Within ML-DFT-r2SCAN, a neutral Al vacancy in AlMn (space group Fd-3m) (Al-rich) is found to have a ΔE$_f$ of 1.84 eV.

Within ML-DFT-r2SCAN, a neutral vacancy on the P sublattice in CdMgP$_2$Sr (space group P2$_1$/c) (phosphorus chemical potential at its upper limit) is found to have a ΔE$_f$ of 3.24 eV.

A neutral vacancy on the O sublattice in Ca$_3$O$_9$Sb$_2$Zn (space group P6$_3$/mmc) (oxygen chemical potential at its upper limit) was studied in ML-DFT-r2SCAN, where its ΔE$_f$ equals 3.32 eV.

A neutral P vacancy in LaPt3P2 (space group Imma) (P-rich) was studied in ML-DFT-r2SCAN, where its ΔE$_f$ equals 1.44 eV.

Within ML-HSE06+D3, a neutral vacancy on the S sublattice in Ag$_2$In$_2$STe$_3$ (space group C2) (sulfur chemical potential at its upper limit) is found to have a ΔE$_f$ of 2.06 eV.

Within ML-DFT-r2SCAN, a neutral As vacancy in LaAg2As2 (space group I4/mmm) (As-rich) is found to have a ΔE$_f$ of 0.66 eV.

Within ML-DFT-r2SCAN, a neutral vacancy on the O sublattice in Ca$_8$La$_4$O$_{24}$Os$_3$Ru (space group P1) (oxygen chemical potential at its upper limit) is found to have a ΔE$_f$ of 3.77 eV.

Within ML-DFT-r2SCAN, a neutral V vacancy in ZrVO4 (space group I41md) (V-rich) is found to have a ΔE$_f$ of 6.51 eV.